The ML-estimated highest phonon frequency of La2ScCoO6 (P21/c) is generally given as 707 cm⁻¹.

The ML-estimated highest phonon frequency ω_max shown by NbS2F is 489 cm⁻¹.